Estimated by a model fitted to DFT

## tetragonal rutile tin dioxide, complex of Ga on the Sn site and As on the Sn site (GaSn–AsSn)
ML-estimated HSE results
binding energy (positive if they attract) (As_Sn(+1) + Ga_Sn(-1) → As_Sn–Ga_Sn(0)): 0.52 eV

## zinc telluride in F-43m, #216, complex of Y on the Zn site and Al on the Zn site (YZn–AlZn)
estimated HSE results
binding energy (positive if they attract) (Al_Zn(+1) + Y_Zn(+1) → Al_Zn–Y_Zn(+2)): -0.18 eV

## wurtzite aluminum nitride, complex of Cl on the N site and Be on the Al site (ClN–BeAl)
ML-HSE results
binding energy (positive if they attract) (Be_Al(-1) + Cl_N(0) → Be_Al–Cl_N(-1)): 1.17 eV

## CuAu-I ordered InGaAs2 in P-4m2, P on In's site next to interstitial H, an ordered alloy
ML-predicted HSE results
binding energy (positive if they attract) (between neutral defects): 1.17 eV